* cubic CdSe(110) covered by apatite Ca5P3O12F(0001): ML-r2SCAN+rVV10 with HSE06 band edges valence offset (film less substrate) -2.09 eV
* single-layer HfS2 supported on Co(0001): ML-r2SCAN+rVV10 unrelaxed work of separation 1.17 J/m²
* YMo7Pd8 (space group Pmma, No. 51), Pd_Mo + Mo_Pd antisite pair, charge: 0: ML-r2SCAN meta-GGA energy to exchange two nearby atoms 0.62 eV
* BiFe3O6(001) slab (space group P21/c, No. 14), from the bulk band edges: ML-HSE06 hybrid DFT ionization potential 5.96 eV